{"formula": "PaO8", "sg": "No. 162", "xc": "ML-r2SCAN meta-GGA", "bulk modulus [GPa]": 27.1}
{"formula": "SrO3", "sg": "No. 140", "xc": "ML-r2SCAN meta-GGA", "bulk modulus [GPa]": 71}
{"formula": "NH4Ti(C2O4)2·2H2O", "sg": "No. 181", "xc": "ML-r²SCAN+U+rVV10", "bulk modulus [GPa]": 38.8}
{"formula": "TiC6", "sg": "No. 191", "xc": "ML-r2SCAN meta-GGA", "bulk modulus [GPa]": 249}
{"formula": "K7Na2LiAs", "sg": "P-6m2", "xc": "ML-r2SCAN meta-GGA", "bulk modulus [GPa]": 8.0}
{"formula": "Li2Cu5Si4Te14", "sg": "P-1", "xc": "ML-r²SCAN+U", "bulk modulus [GPa]": 24.4}
{"formula": "YGaSe3", "sg": "No. 12", "xc": "ML-r2SCAN meta-GGA", "bulk modulus [GPa]": 38.1}
{"formula": "Zn8TeSe2S5", "sg": "No. 111", "xc": "ML-r2SCAN meta-GGA", "bulk modulus [GPa]": 69}
{"formula": "Li2In5AgPtRh3", "sg": "No. 82", "xc": "ML-r2SCAN meta-GGA", "bulk modulus [GPa]": 115}
{"formula": "RbCr2OsO6", "sg": "No. 63", "xc": "ML-r²SCAN+U", "bulk modulus [GPa]": 57}
{"formula": "OsBe4Ge", "sg": "No. 216", "xc": "ML-r2SCAN meta-GGA", "bulk modulus [GPa]": 195}
{"formula": "Sc3Al2Ru4Rh4", "sg": "No. 123", "xc": "ML-r2SCAN meta-GGA", "bulk modulus [GPa]": 192}
{"formula": "LaCu2Hf", "sg": "No. 164", "xc": "ML-DFT (PBEsol)", "bulk modulus [GPa]": 83}
{"formula": "ZnIn2SiN4", "sg": "No. 7", "xc": "ML-r2SCAN meta-GGA", "bulk modulus [GPa]": 171}
{"formula": "MgMnRhCu", "sg": "No. 119", "xc": "ML-r2SCAN meta-GGA", "bulk modulus [GPa]": 123}
{"formula": "Sr11In13Sn2Au4", "sg": "No. 65", "xc": "ML-r2SCAN meta-GGA", "bulk modulus [GPa]": 39.9}